At the ML-r2SCAN shifted to the HSE06 gap level, cubic bismuth orthoborate (P213) shows a predicted absorption onset relative to the band gap of 0.075 eV.